- melt-quenched amorphous Si22Te33Se45: an ML model of a learned potential ρ 4.0 g/cm³
- tetragonal Th2Bi3Te in No. 99, V_Te migration, path: the easiest: ML-r²SCAN+rVV10 on a learned potential's paths barrier height for migration 1.9 eV
- monolayer HfS2 on Ru(10-10): ML-r²SCAN+rVV10 unrelaxed separation energy per unit area 2.1 J/m^2
- Mg4Ni3Au in I4/mmm, (103) surface: ML-r²SCAN vacuum work function 3.9 eV
- Fd-3m PrMg2 (100) on top of P-3m1 SrMg2Sb2 (0001): ML-r²SCAN+rVV10 with HSE06 band edges (remark: this method failed a lab check; 4f levels left out) n-type Schottky barrier 0.4 eV
- melt-quenched amorphous Si0.82Ta0.18O1.156N0.623: an ML model of a learned potential ρ 3.6 g/cm³
- RbZnF3 in Pm-3m, at 300 K: ML-r²SCAN+U κ_lat without phonon-isotope scattering 4 W/(m·K)
- Zn0.0625Cd0.4375Mg0.5Se/MgSe0.125Te0.875 on CdTe(001): ML-HSE06+SOC (remark: this method failed a lab check) electron barrier from Zn0.0625Cd0.4375Mg0.5Se into MgSe0.125Te0.875 1.1 eV
- Ba0.5Sr0.5Sn0.5Ti0.5O3/AgSbO3 interface on SrTiO3(001): an ML model of a dielectric-dependent hybrid+SOC (remark: this method failed a lab check) electron barrier from Ba0.5Sr0.5Sn0.5Ti0.5O3 into AgSbO3 -3.3 eV
- cubic YCu13 in No. 226: ML-r²SCAN bulk resistivity at room temperature 8 μΩ·cm
- Ba0.5Pb0.5ZrO3/Ca0.5Pb0.5Sn0.5Ti0.5O3 on LaInO3(001): an ML model of a dielectric-dependent hybrid+SOC (remark: this method failed a lab check) hole barrier from Ba0.5Pb0.5ZrO3 into Ca0.5Pb0.5Sn0.5Ti0.5O3 -0.3 eV
- a-Ti0.9B0.1O1.95/ML MoS2 interface: ML-r²SCAN with hybrid band edges (remark: a learned potential made the glass; this method failed a lab check) electron barrier height 0.5 eV
- monoclinic K3TlLa2O6 (100) surface in No. 12: ML-r²SCAN γ_surf 0.5 J/m^2
- melt-quenched amorphous 46.2ZnO·33.3GeO2·7.5Al2O3·12.9WO3: ML-r²SCAN+rVV10 (remark: a learned potential made the glass) formation energy per atom -2.0 eV/atom
- GaSb0.625P0.375/InP0.875As0.125 interface on GaAs(001): ML-HSE06+SOC (remark: this method failed a lab check) hole barrier from GaP0.375Sb0.625 into InAs0.125P0.875 0.8 eV
- ML SnS/Zn (0001) interface: ML-r²SCAN+rVV10 unrelaxed separation energy per unit area 0.5 J/m^2